Within ML-r2SCAN+rVV10, BaSi2Te2Se4 [Pnma] is found to have a m_e* of 0.79 mₑ.

Within ML-r2SCAN, La6Hf6Fe5Ru5Rh2 [Cm] is found to have a bare plasma frequency ω_pl of 1.89 eV.

Within ML-PBEsol, MnRhPdGa [I-4m2] is found to have an estimated band gap E_g of 0.00 eV.

the HfSi–GaN(000-1) interface was studied in ML-r2SCAN, where its interfacial energy equals 0.47 J/m2.

Within ML-r2SCAN+rVV10 with HSE06 band edges, Pb(111) in contact with wurtzite-type BeO(11−20) is found to have a Schottky barrier to the conduction band of 4.61 eV.

The cobalt–silicon anti-site defect pair in SrCoSi [P4/nmm] (charge: 0) was studied in ML-r2SCAN+rVV10, where its energy required to interchange two atoms on nearby lattice sites equals 3.37 eV.

Ag(001) in contact with thortveitite-type Y2Si2O7(111) was studied in ML-r2SCAN+rVV10 with HSE06 band edges, where its Schottky barrier to the conduction band equals 2.49 eV.

A dilute Cu solute in V [P6/mmm] was studied in ML-r2SCAN, where its solution energy relative to the elemental solute equals 0.26 eV.